# Neural-network predictions for possibly hypothetical materials (not first-principles results)

[ML-r2SCAN meta-GGA] (20-25)-oriented AgCuAl2Bi4 surface (space group R-3m): workfunction = 4.2 eV
[ML-r2SCAN meta-GGA] Au/AlP (001) Schottky junction: interfacial energy = 0.5 J m⁻²
[ML-r2SCAN meta-GGA] (10-2)-oriented BaCa3Ge2 surface (space group P21/m): surface energy = 0.6 J m⁻²
[ML-r2SCAN+rVV10] MnBr2 bilayer (remark: this method failed a lab check): work of separation = 0.20 J m⁻²
[ML-r2SCAN meta-GGA] (021)-oriented WReB surface (space group Fmmm): workfunction = 4.7 eV
[ML-r2SCAN+rVV10 with HSE06 band edges] AlN (10-10) (P63mc) covered by Fe (100) (Im-3m) (remark: this method failed a lab check): Schottky barrier Φn = 2.7 eV
[ML-r2SCAN+rVV10] amorphous Sn88Zn5In4Al3 oxide (remark: a learned potential made the glass): elastic modulus (E) = 128 GPa
[ML-r2SCAN meta-GGA] NaVO3 (space group Pma2): ion-clamped dielectric constant = 3.5
[ML-r2SCAN meta-GGA] Zr2TlN (space group P63/mmc), (10-13) surface: workfunction = 3.7 eV
[ML-r2SCAN meta-GGA] Ni2Pb3 (space group R-3c): K0 = 74 GPa
[ML-r2SCAN meta-GGA] HfO2 with a Ba3Au metal gate (remark: a learned potential made the glass; this method failed a lab check): WF_eff = 3.2 eV
[ML-r2SCAN with HSE06's shift] amorphous Si54B24Sn22 oxynitride with 36% N (remark: a learned potential made the glass; this method failed a lab check): predicted E_Tauc = 3.9 eV